A fitted model's guesses for materials that may not exist (not calculations)

Compound  Space group  Functional  Mean electron mass [electron masses]
CrSn2F6  C2/c, No. 15  ML-r2SCAN+U+rVV10  1.57
LaSc6BiO12  P3m1  ML-DFT (r2SCAN)  2.28
Cs2AgCuF6  I4/mmm, No. 139  ML-DFT (r2SCAN)  1.60
SrLa2Sc2O7  I4/mmm, No. 139  ML-DFT (r2SCAN)  0.93
K5SnSb3  P21/c, No. 14  ML-DFT (r2SCAN)  1.18
B2Se3  I41/amd, No. 141  ML-r2SCAN, without spin-orbit coupling, over all directions  0.50
C9H6N2O2S  P-1, No. 2  ML-r2SCAN+rVV10  5.9
Mo2NCl8  P2/c, No. 13  ML-r2SCAN+U+rVV10  15.9